A fitted model's guesses for real and hypothetical materials (not first-principles results):

Q: What does ML-r²SCAN give for Nb$_{3}$W (P4$_{2}$/n)?
A: The ω$_{p}$ is 5.62 eV.

Q: What does ML-r²SCAN give for Sc4PtRu3 (P4/mmm)?
A: The ω$_{p}$ is 5.74 eV.

Q: What does ML-r²SCAN give for Hf6PdC4 (Cmcm)?
A: The ω$_{p}$ is 2.97 eV.

Q: What does ML-r²SCAN give for HoRh$_{4}$B$_{4}$ (P4$_{2}$/nmc)?
A: The ω$_{p}$ is 3.71 eV.